{"formula": "cubic ZrRu(111) on top of tetragonal CuInS2(110)", "xc": "ML-r2SCAN+rVV10", "remark": "this method failed a lab check", "interfacial work of separation [J/m^2]": 2.9}
{"formula": "cubic NaCl(110) on top of hexagonal WS2(0001), lattice match 2", "xc": "ML-r2SCAN+rVV10", "remark": "this method failed a lab check", "interfacial work of separation [J/m^2]": 0.2}
{"formula": "α-Bi2Ti4O11(100) on top of orthorhombic SrHfO3(010)", "xc": "ML-r2SCAN+rVV10", "remark": "this method failed a lab check", "interfacial work of separation [J/m^2]": 1.4}
{"formula": "tetragonal PbTiO3(100) on top of cubic TiC(100)", "xc": "ML-r2SCAN+rVV10", "remark": "this method failed a lab check", "interfacial work of separation [J/m^2]": 2.0}